| compound | theory | remark | ΔV$_{th}$ [V] |
|---|---|---|---|
| amorphous SiO$_2$/HfO$_2$ stack with an oxide layer whose cations are 75% actinium and 25% titanium | ML-r2SCAN | a learned potential made the glass; this method failed a lab check; the HfO2 is largely crystalline | -0.493 |
| amorphous SiO2/HfO2 with an oxide layer of 50% Dy and 50% W | ML-r2SCAN | a learned potential made the glass; this method failed a lab check; the HfO2 is largely crystalline | -0.214 |
| amorphous SiO2/HfO2 with an oxide layer of 75% Al and 25% In | ML-r2SCAN | a learned potential made the glass; this method failed a lab check; the HfO2 is largely crystalline | 0.093 |
| amorphous SiO$_2$/HfO$_2$ stack with an oxide layer whose cations are 75% holmium and 25% rubidium | ML-r2SCAN | a learned potential made the glass; this method failed a lab check; the HfO2 is largely crystalline | -0.762 |
| amorphous SiO$_2$/HfO$_2$ stack with an oxide layer whose cations are 75% titanium and 25% phosphorus | ML-r2SCAN | a learned potential made the glass; this method failed a lab check; the HfO2 is largely crystalline | -0.207 |
| amorphous SiO$_2$/HfO$_2$ stack with an oxide layer whose cations are 75% calcium and 25% sodium | ML-r2SCAN | a learned potential made the glass; this method failed a lab check; the HfO2 is largely crystalline | -1.096 |
| amorphous SiO$_2$/HfO$_2$ stack with an oxide layer whose cations are 75% lanthanum and 25% cesium | ML-r2SCAN | a learned potential made the glass; this method failed a lab check; the HfO2 is largely crystalline | -0.960 |
| amorphous SiO$_2$/HfO$_2$ stack with an oxide layer whose cations are 75% zirconium and 25% cerium | ML-r2SCAN | a learned potential made the glass; this method failed a lab check; the HfO2 is largely crystalline | -0.294 |
| amorphous SiO$_2$/HfO$_2$ stack with an oxide layer whose cations are 75% gadolinium and 25% yttrium | ML-r2SCAN | a learned potential made the glass; this method failed a lab check; the HfO2 is largely crystalline | -0.439 |
| amorphous SiO$_2$/HfO$_2$ stack with an oxide layer whose cations are 50% aluminum and 50% gadolinium | ML-r2SCAN | a learned potential made the glass; this method failed a lab check; the HfO2 is largely crystalline | -0.207 |
| amorphous SiO$_2$/HfO$_2$ stack with an oxide layer whose cations are 50% holmium and 50% niobium | ML-r2SCAN | a learned potential made the glass; this method failed a lab check; the HfO2 is largely crystalline | -0.149 |
| amorphous SiO$_2$/HfO$_2$ stack with an oxide layer whose cations are 75% neodymium and 25% radium | ML-r2SCAN | a learned potential made the glass; this method failed a lab check; the HfO2 is largely crystalline | -0.764 |
| amorphous SiO2/HfO2 with an oxide layer of 75% Mg and 25% Ho | ML-r2SCAN | a learned potential made the glass; this method failed a lab check; the HfO2 is largely crystalline | -0.341 |
| amorphous SiO$_2$/HfO$_2$ stack with an oxide layer whose cations are 50% cerium and 50% gallium | ML-r2SCAN | a learned potential made the glass; this method failed a lab check; the HfO2 is largely crystalline | -0.279 |
| amorphous SiO$_2$/HfO$_2$ stack with an oxide layer whose cations are 50% sodium and 50% indium | ML-r2SCAN | a learned potential made the glass; this method failed a lab check; the HfO2 is largely crystalline | -0.987 |
| amorphous SiO$_2$/HfO$_2$ stack with an oxide layer whose cations are 50% boron and 50% indium | ML-r2SCAN | a learned potential made the glass; this method failed a lab check; the HfO2 is largely crystalline | -0.122 |
| amorphous SiO$_2$/HfO$_2$ stack with an oxide layer whose cations are 75% praseodymium and 25% germanium | ML-r2SCAN | a learned potential made the glass; this method failed a lab check; the HfO2 is largely crystalline | -0.486 |
| amorphous SiO2/HfO2 with an oxide layer of Po, at 10.9×10¹⁴ cations/cm² | ML-r2SCAN | a learned potential made the glass; this method failed a lab check; the HfO2 is largely crystalline | -0.844 |
| amorphous SiO$_2$/HfO$_2$ stack with an oxide layer whose cations are 75% cesium and 25% mercury | ML-r2SCAN | a learned potential made the glass; this method failed a lab check; the HfO2 is largely crystalline | -1.995 |
| amorphous SiO$_2$/HfO$_2$ gate stack with 10.9×10¹⁴ cations/cm² in its SrO_x dipole layer | ML-r2SCAN | a learned potential made the glass; this method failed a lab check; the HfO2 is largely crystalline | -1.148 |
| amorphous SiO$_2$/HfO$_2$ stack with an oxide layer whose cations are 50% germanium and 50% uranium | ML-r2SCAN | a learned potential made the glass; this method failed a lab check; the HfO2 is largely crystalline | -0.202 |
| amorphous SiO$_2$/HfO$_2$ stack with an oxide layer whose cations are 50% silver and 50% lanthanum | ML-r2SCAN | a learned potential made the glass; this method failed a lab check; the HfO2 is largely crystalline | -0.872 |
| amorphous SiO$_2$/HfO$_2$ stack with an oxide layer whose cations are 75% lutetium and 25% magnesium | ML-r2SCAN | a learned potential made the glass; this method failed a lab check; the HfO2 is largely crystalline | -0.264 |
| a-SiO$_2$/a-HfO$_2$ interface with Mg–W oxide interlayer (cation ratio 50:50, total cation dose 3.6×10¹⁴ cm⁻²) | ML-r2SCAN | a learned potential made the glass; this method failed a lab check; the HfO2 is largely crystalline | -0.200 |
| amorphous SiO$_2$/HfO$_2$ stack with an oxide layer whose cations are 75% lithium and 25% gallium | ML-r2SCAN | a learned potential made the glass; this method failed a lab check; the HfO2 is largely crystalline | -0.702 |
| amorphous SiO$_2$/HfO$_2$ stack with an oxide layer whose cations are 75% niobium and 25% gadolinium | ML-r2SCAN | a learned potential made the glass; this method failed a lab check; the HfO2 is largely crystalline | -0.186 |
| amorphous SiO$_2$/HfO$_2$ stack with an oxide layer whose cations are 75% holmium and 25% tungsten | ML-r2SCAN | a learned potential made the glass; this method failed a lab check; the HfO2 is largely crystalline | -0.231 |
| amorphous SiO$_2$/HfO$_2$ stack with an oxide layer whose cations are 75% barium and 25% actinium | ML-r2SCAN | a learned potential made the glass; this method failed a lab check; the HfO2 is largely crystalline | -1.189 |
| amorphous SiO2/HfO2 with an oxide layer of 75% Tl and 25% Cs | ML-r2SCAN | a learned potential made the glass; this method failed a lab check; the HfO2 is largely crystalline | -1.462 |
| amorphous SiO2/HfO2 with an oxide layer of 75% Dy and 25% Pr | ML-r2SCAN | a learned potential made the glass; this method failed a lab check; the HfO2 is largely crystalline | -0.449 |
| amorphous SiO$_2$/HfO$_2$ gate stack with 3.6×10¹⁴ cations/cm² in its CsO_x dipole layer | ML-r2SCAN | a learned potential made the glass; this method failed a lab check; the HfO2 is largely crystalline | -2.185 |
| amorphous SiO$_2$/HfO$_2$ stack with an oxide layer whose cations are 50% titanium and 50% uranium | ML-r2SCAN | a learned potential made the glass; this method failed a lab check; the HfO2 is largely crystalline | -0.208 |